Properties predicted by machine learning for possibly hypothetical materials

crystal	symmetry	case	theory	remark	result
La(111) in contact with Y2SiO5(001)	-	-	ML-r2SCAN+rVV10	this method failed a lab check	work of interfacial separation per unit area 1.37 J/m²
amorphous Zr0.68Y0.32O1.34N0.33	-	-	ML-r2SCAN with HSE06's shift	a learned potential made the glass; this method failed a lab check	estimated Eg (Tauc) 3.66 eV
GaAs1−xSbx (x = 0.5625)/In0.4375Al0.5625As0.875Sb0.125 interface, strained to InAs (110)	-	-	ML-HSE06 with spin–orbit coupling	this method failed a lab check	valence-band edge of GaAs0.4375Sb0.5625 above that of In0.4375Al0.5625As0.875Sb0.125 0.51 eV
KAgCu2Cl4 (potassium silver copper chloride)	I222	-	ML-DFT-HSE06	-	estimated energy gap 3.20 eV
KNbS2 (potassium niobium sulfide)	P21/m	(0 0 1) slab	ML-r2SCAN+D4	-	γ_surf 0.51 J/m²
Sb2S3(100) with an Al5C3N(0001) overlayer	-	-	ML-r2SCAN+rVV10	this method failed a lab check	interface separation energy 0.37 J/m²
AgNi2SeO6	P1	-	ML-r2SCAN+U	-	hole mass 3.9 m₀
ZnSbCl7	P21	-	ML-r2SCAN+rVV10	-	hole mass 7.0 m₀
Y3Te2S	P-3m1	-	ML-DFT-PBEsol	-	estimated energy gap 0.00 eV
CdxMg1−xSe (x = 0.1875)/InxAl1−xAs (x = 0.5) interface, strained to GaSb (110)	-	-	ML-HSE06 with spin–orbit coupling	this method failed a lab check	valence-band edge of Cd0.1875Mg0.8125Se above that of In0.5Al0.5As -1.46 eV
Dy3AuGa3Ge2 (dysprosium gold gallium germanide)	P-62m	-	ML-DFT-r2SCAN	-	Drude plasma frequency 3.61 eV
KLaTiOF6 (1 0 -1) surface	P21	-	ML-r2SCAN+U	-	ionization potential 7.76 eV
Ni5Ge4Si (1 0 -1) surface	P21/c	-	ML-RPBE	-	E_ads(H) from RPBE -0.21 eV
Na4Pt5O12 (sodium platinum oxide)	P-3m1	(0001) slab	ML-DFT-r2SCAN	-	γ_surf 0.37 J/m²
Pd6Ag5S (palladium silver sulfide)	Immm	neutral V_S, S-rich limit	ML-DFT-r2SCAN	-	defect formation enthalpy ΔHf 1.93 eV
InxGa1−xAs (x = 0.0625)/InxGa1−xP (x = 0.875) interface, strained to InP (001)	-	-	ML-HSE06 with spin–orbit coupling	this method failed a lab check	valence-band edge of In0.0625Ga0.9375As above that of In0.875Ga0.125P 0.55 eV
Ti4P3 on top of Si(001)	-	-	ML-DFT-r2SCAN	-	specific interface energy γi 1.34 J/m²
Ba2OTe	P4/nmm	I on Te's site, in the growth that favours it most	ML-r2SCAN+rVV10 with HSE06 band edges	further charges may be stable	ΔHf (EF = E_VBM + Eg/2) -1.23 eV
amorphous Al2O3–SiO2–Ta2O5 (43.6 mol% Al2O3, 49.6 mol% SiO2, 6.8 mol% Ta2O5)	-	-	ML-DFT-r2SCAN	a learned potential made the glass	estimated bandgap with tail states 4.10 eV
Sr2Ga2O5	C2/c	-	ML-r2SCAN+U	-	estimated energy gap 3.42 eV
Sb2H10C13N2O4	Pm	-	ML-DFT-HSE06	-	estimated energy gap 3.17 eV
GdY4Zn6PdPt8	P4mm	-	ML-DFT-PBEsol	-	formation energy -0.88 eV/atom
InxAl1−xAs (x = 0.75)/AlxGa1−xAs (x = 0.5625) interface, strained to InP (001)	-	-	ML-HSE06 with spin–orbit coupling	this method failed a lab check	conduction-band edge of Al0.5625Ga0.4375As above that of In0.75Al0.25As 0.56 eV
Ta2Ti6NbSb3C5	P-6m2	-	ML-DFT-r2SCAN	-	formation energy -0.76 eV/atom
PtIn2 on top of GaN(000-1)	-	-	ML-DFT-r2SCAN	-	specific interface energy γi 1.77 J/m²
LaScO3/SrHfO3 interface, strained to LaYO3 (001)	-	-	an ML model of a dielectric-dependent hybrid with spin–orbit coupling	this method failed a lab check	conduction-band edge of SrHfO3 above that of LaScO3 -0.14 eV
BaSrZnP2 (barium strontium zinc phosphide)	Cmc21	(1 1 0) slab	an ML model of the study of adsorption in HSE06 (starting from r2SCAN's structures)	-	HSE06 ΔE_ads(S) -1.22 eV
Cr2AlC(0001)/Sr3SiO(100) contact	-	-	ML-r2SCAN+rVV10 with HSE06 band edges	this method failed a lab check	electron Schottky barrier 0.79 eV
Pb on top of AlP(001)	-	-	ML-DFT-r2SCAN	-	specific interface energy γi 0.90 J/m²
CaCdAsF	P4/nmm	-	ML-DFT-r2SCAN	-	static k value 21.7
amorphous Zr0.37Hf0.37Mg0.26O1.35N0.26	-	-	ML-r2SCAN+rVV10	a learned potential made the glass	formation energy per atom -3.19 eV/atom
NaLi7O4 (sodium lithium oxide)	R-3m	-	ML-DFT-r2SCAN	-	me* 0.60 m₀